Within ML-r2SCAN, Ca2O7V2 (C2/m) is found to have a high-frequency relative permittivity of 3.59. CaHf2O7Ra2 (P-1) was studied in ML-r2SCAN, where its high-frequency relative permittivity equals 4.14. HfO9Pb3Zr2 (Cm) was studied in ML-r2SCAN, where its high-frequency relative permittivity equals 5.51. Within ML-r2SCAN, MgO12Sc6Si (Aem2) is found to have a high-frequency relative permittivity of 3.91. Within ML-r2SCAN, Gd2NiO2S2 (P-4m2) is found to have a high-frequency relative permittivity of 6.87. ClGd3O4 (Cmcm) was studied in ML-HSE06, where its high-frequency relative permittivity equals 3.51. Within ML-r2SCAN, Ga2Pb4S14Sb8Te3 (C2) is found to have a r2SCAN high-frequency relative permittivity of 11.9. Within ML-r2SCAN, LaMgTaO5 (P4/nmm) is found to have a high-frequency relative permittivity of 3.66. Within ML-r2SCAN, GaSbTe (Pmn2_1) is found to have a r2SCAN high-frequency relative permittivity of 10.5. LaNbO6Pt (P312) was studied in ML-r2SCAN, where its high-frequency relative permittivity equals 5.29. Cd3F2Mo2O6 (C2/m) was studied in ML-r2SCAN, where its r2SCAN high-frequency relative permittivity equals 4.95. AgGa2O9PRbTa (Pm) was studied in ML-r2SCAN, where its r2SCAN high-frequency relative permittivity equals 3.19. Within ML-r2SCAN+U and HSE06, FeO7SrV2 (P2_1/c) is found to have a high-frequency relative permittivity of 3.99. Within ML-HSE06, CrF4 (I4/mmm) is found to have a high-frequency relative permittivity of 2.66. Within ML-HSE06, Cu4Mo2Nb2O13 (P-1) is found to have a high-frequency relative permittivity of 5.66. Ba3CuLaO9Ru (P6_3mc) was studied in ML-HSE06, where its high-frequency relative permittivity equals 5.67. O8Ra6Zr (Fm-3m) was studied in ML-r2SCAN, where its high-frequency relative permittivity equals 3.84. Within ML-r2SCAN, Li2O5PdTi (P4/nmm) is found to have a r2SCAN high-frequency relative permittivity of 5.75. Y2AsSbSe4 (P1) was studied in ML-HSE06, where its high-frequency relative permittivity equals 11.3. O9Te2V2 (Ccce) was studied in ML-HSE06, where its high-frequency relative permittivity equals 4.96. Within ML-r2SCAN and r2SCAN+rVV10, Ba2CaBi2 (Cmc21) is found to have a high-frequency relative permittivity of 8.4. AlTaO4 (Cmmm) was studied in ML-r2SCAN, where its high-frequency relative permittivity equals 4.42. Within ML-r2SCAN+U and HSE06, NiO10U3 (P-1) is found to have a high-frequency relative permittivity of 4.58. Fe20TiO32 (R32) was studied in ML-HSE06, on the structure from r2SCAN, where its high-frequency relative permittivity equals 5.53.